Surrogate-model predictions

At the estimated HSE06 level, a Sn atom occupying a B site beside O on the N site in BN in F-43m shows a binding energy of the +2 complex of -0.72 eV.
According to ML-predicted HSE06, Sn on Hf's site next to interstitial N in monoclinic HfO2 has a stabilization energy of the pair in Sn_Hf(-2) + N_i(-3) → Sn_Hf–N_i(-5) of -0.76 eV.
According to ML-estimated HSE06, one F atom in place of a host O atom in the first coordination shell of an interstitial Cu atom in bixbyite In2O3 has a binding energy of the neutral pair of -0.25 eV.
According to ML-estimated HSE06, substitutional As on the N site next to Be substituting for Al in wurtzite AlN has a binding energy for As_N(+3) + Be_Al(0) + h⁺ → As_N–Be_Al(+4) of 3.08 eV.